Crystal  Space group  Case  Theory  Solution energy E_sol (elemental solute reference) [eV]
titanium (Ti)  P63/mmc  Ca at infinite dilution  ML-r²SCAN  2.17